Surrogate-model predictions

| crystal | method | remark | work of separation [J/m^2] |
|---|---|---|---|
| film of Y<sub>3</sub>Ge<sub>4</sub>(001) on SrHg(110) | ML-estimated r2SCAN+rVV10 | - | 1.4 |
| film of cubic CdSe(100) on LaP(100) | ML-estimated r2SCAN+rVV10 | - | 1.1 |
| film of Nb<sub>3</sub>Au(100) on YAg(110) | ML-estimated r2SCAN+rVV10 | - | 3.1 |
| P213 PdGa(100) on Pnma NiSi(001) | ML-estimated r2SCAN+rVV10 | - | 2.8 |
| film of Sc<sub>3</sub>InN(110) on IrO<sub>2</sub>(110) | ML-estimated r2SCAN+rVV10 | - | 4.5 |
| film of Fe<sub>2</sub>B(211) on Pd(110) | ML-estimated r2SCAN+rVV10 | - | 4.1 |
| film of CoAl(110) on ZrMo<sub>2</sub>O<sub>8</sub>(001) | ML-estimated r2SCAN+rVV10 | this method failed a lab check: work of separation | 1.4 |
| I4/mmm TiAl3(101) on R-3m KSmS2(0001) | ML-estimated r2SCAN+rVV10 | this method failed a lab check: work of separation | 0.4 |
| film of ThNi<sub>2</sub>(0001) on YbPd(111) | ML-estimated r2SCAN+rVV10 | - | 3.4 |
| CuAu(101)/PtCoO<sub>2</sub>(11−20) | ML-estimated r2SCAN+rVV10 | this method has passed no lab check, and failed one on pairs that react | 1.9 |
| film of ScSe(100) on SrAl<sub>4</sub>O<sub>7</sub>(110) | ML-estimated r2SCAN+rVV10 | this method failed a lab check: work of separation | 1.5 |
| film of YCo<sub>5</sub>(0001) on PbS(100) | ML-estimated r2SCAN+rVV10 | this method failed a lab check: work of separation | 2 |
| film of Ti<sub>5</sub>Si<sub>3</sub>(0001) on SmRh(111) | ML-estimated r2SCAN+rVV10 | - | 3.7 |
| film of W<sub>2</sub>B(001) on HfMo<sub>2</sub>(100) | ML-estimated r2SCAN+rVV10 | - | 5.6 |
| P63/mmc La(0001) on P63/mmc Ti3SiC2(0001) | ML-estimated r2SCAN+rVV10 | - | 3.3 |
| film of Y<sub>4</sub>C<sub>5</sub>(010) on YbHg(110) | ML-estimated r2SCAN+rVV10 | - | 2.1 |
| film of W<sub>2</sub>B(001) on NiTe<sub>2</sub>(0001) | ML-estimated r2SCAN+rVV10 | - | 2.8 |
| film of Zr<sub>5</sub>Ge<sub>3</sub>(10-10) on AlInAs<sub>2</sub>(112) [zincblende (110)] | ML-estimated r2SCAN+rVV10 | this method failed a lab check: work of separation | 2.5 |
| film of Pd<sub>7</sub>Se<sub>4</sub>(010) on Ag<sub>2</sub>BaS<sub>2</sub>(10-11) | ML-estimated r2SCAN+rVV10 | this method failed a lab check: work of separation | 1.2 |
| film of ZrTe<sub>2</sub>(0001) on Na<sub>2</sub>O(111) | ML-estimated r2SCAN+rVV10 | this method failed a lab check: work of separation | 0.4 |
| P4/mmm FePt(101) on Fd-3m Bi2Ru2O7(111) | ML-estimated r2SCAN+rVV10 | - | 1.9 |
| film of Ir(100) on IrP<sub>3</sub>(110) | ML-estimated r2SCAN+rVV10 | this method failed a lab check: work of separation | 4.3 |
| film of PtAl(110) on Si<sub>2</sub>N<sub>2</sub>O(110) | ML-estimated r2SCAN+rVV10 | this method failed a lab check: work of separation | 2.4 |
| film of CuAu(001) on KCl(100) | ML-estimated r2SCAN+rVV10 | this method failed a lab check: work of separation | 0.6 |